Surrogate-model predictions

With ML-predicted HSE06, we obtain for Ba<sub>i</sub> diffusion in GaP (q=+2) a migration barrier of 1.39 eV.
With estimated HSE06, we obtain for W<sub>i</sub> diffusion in O<sub>2</sub>Zr in P4<sub>2</sub>/nmc (tetragonal, q=+1) a migration barrier of 2.14 eV.
With ML-estimated HSE06, we obtain for interstitial vanadium diffusion in O<sub>2</sub>Ti in I4<sub>1</sub>/amd (anatase, q=+3) a migration barrier of 1.33 eV.
With surrogate r2SCAN, we obtain for diffusion of the Cr<sub>Ti</sub>-V<sub>Ti</sub> complex in CTi in Fm-3m (rock-salt) a migration barrier of 5.21 eV.
With ML-predicted r2SCAN, we obtain for Se<sub>i</sub> diffusion in F<sub>3</sub>Y in Pnma (orthorhombic, q=0) a migration barrier of 0.59 eV.
Calculations on Fe<sub>i</sub> diffusion in TeZn (q=+1) with surrogate r2SCAN yield a migration barrier of 0.4 eV.
Calculations on Co<sub>i</sub> diffusion in LiO<sub>3</sub>Ta in R3c (rhombohedral, q=+2) with estimated HSE06 yield a migration barrier of 1.83 eV.
With ML-HSE06, we obtain for In<sub>i</sub> diffusion in HfO<sub>2</sub> in Pca2<sub>1</sub> (polar orthorhombic, q=+3) a migration barrier of 2.29 eV.
Calculations on diffusion of the Cd<sub>Al</sub>-V<sub>Al</sub> complex in AlN (q=-4) with surrogate HSE06 yield a migration barrier of 2.45 eV.
With surrogate r2SCAN, we obtain for Ru<sub>i</sub> diffusion in Al<sub>2</sub>O<sub>3</sub> in C2/m (θ-phase, q=+2) a migration barrier of 1.24 eV.
With surrogate HSE06, we obtain for Mo<sub>i</sub> diffusion in CSi in F-43m (3C, q=+2) a migration barrier of 2.64 eV.
With estimated r2SCAN, we obtain for Ba migration by the vacancy mechanism in Al in Fm-3m (fcc, on Al's site, paired with a vacancy of Al) a migration barrier of 1.68 eV.
Calculations on diffusion of the Na<sub>Ti</sub>-V<sub>Ti</sub> complex in Ti in P6<sub>3</sub>/mmc (hcp) with ML-r2SCAN yield a migration barrier of 0.85 eV.
With ML-predicted HSE06, we obtain for Zr<sub>i</sub> diffusion in In<sub>2</sub>O<sub>3</sub> in Ia-3 (bixbyite, q=+2) a migration barrier of 1.9 eV.
Calculations on I<sub>i</sub> diffusion in CaF<sub>2</sub> in Fm-3m (fluorite-type, q=+1) with ML-predicted r2SCAN yield a migration barrier of 1.14 eV.
Calculations on N migration by the vacancy mechanism in NiSi in Pnma (orthorhombic, on Si's site, paired with a vacancy of Si) with ML-predicted r2SCAN yield a migration barrier of 1.46 eV.